# Approximate values from a learned model for possibly hypothetical materials (not calculations)

According to ML-r2SCAN+rVV10, the cesium yttrium silver sulfide CsY2Ag3S5 in #63 (T = 300 K) has an isotopically pure lattice thermal conductivity of 1.13 W m⁻¹ K⁻¹.
At the ML-r2SCAN meta-GGA level, the palladium bismuth telluride Pd3Bi5Te in #156 shows a predicted energy gap of 0.00 eV.
At the ML-r2SCAN meta-GGA level, the strontium barium cadmium fluoride SrBa2CdF8 in #60 shows a CBM effective mass of 0.65 m_0.
At the ML-r2SCAN meta-GGA level, the (100) face of Co-Pd compound Co24Pd5 in #217 shows a *CH3 adsorption energy ΔE from r2SCAN of 0.31 eV.